formula & symmetry & system & theory & remark & result \\
\hline
TlPt2Se3 & P-3m1 & F on Se's site, in the growth that favours it most & ML-r2SCAN with HSE06 band edges & further charges may be stable & formation energy (EF = Eg/2) 1.55 eV \\
Ca3PoO6 & No. 148 & calcium-site vacancy (V_{Ca}), at the allowed chemical potentials that minimize its formation energy & ML-r2SCAN with HSE06 band edges & further charges may be stable & formation energy (EF = Eg/2) 3.58 eV \\
ZnBeS2 & No. 160 & nitrogen dopant on a sulfur site (N_{S}) & an ML model of the study of a defect (r2SCAN, against HSE06's band edges, with one trapped carrier's self-interaction removed) & further charges may be stable & defect formation energy at mid-gap under the most favorable growth conditions 1.11 eV \\
IrSbS & No. 61 & oxygen dopant on a sulfur site (O_{S}), at the allowed chemical potentials that minimize its formation energy & ML-r2SCAN with HSE06 band edges & further charges may be stable & formation energy (EF = Eg/2) 1.30 eV \\
KHfS2F & P21/m & Pm on K's site, in the growth that favours it most & ML-r2SCAN with HSE06 band edges & further charges may be stable & formation energy (EF = Eg/2) -0.68 eV \\
selenium monoxide & No. 216 & selenium self-interstitial (Se_{i}), at the allowed chemical potentials that minimize its formation energy & ML-r2SCAN with HSE06 band edges & further charges may be stable & formation energy (EF = Eg/2) 1.81 eV \\
ZnSc2O4 & Fd-3m & Zn vacancy, in the growth that favours it most & ML-r2SCAN with HSE06 band edges & further charges may be stable & formation energy (EF = Eg/2) 1.95 eV \\
molybdenum(IV) telluride & No. 160 & hydrogen interstitial defect (H_{i}), at the allowed chemical potentials that minimize its formation energy & ML-r2SCAN+rVV10 with HSE06 band edges & further charges may be stable & formation energy (EF = Eg/2) 1.23 eV \\